Properties predicted by machine learning for real and hypothetical materials:

When a-HfSiO4 with a crystalline HfNb overlayer is calculated with ML-r²SCAN (remark: a learned potential made the glass), the W_sep (unrelaxed) is 2.85 J m⁻².

We ran ML-r²SCAN on a-SiO2 with an AuMn overlayer (remark: a learned potential made the glass) and found that its W_sep (unrelaxed) is 0.12 J m⁻².

When a-HfSiO4 with a Co3Ni overlayer is calculated with ML-r²SCAN (remark: a learned potential made the glass), the W_sep (unrelaxed) is 1.14 J m⁻².

When a-Al2O3 with a crystalline PbAl overlayer is calculated with ML-r²SCAN (remark: a learned potential made the glass), the W_sep (unrelaxed) is 1.03 J m⁻².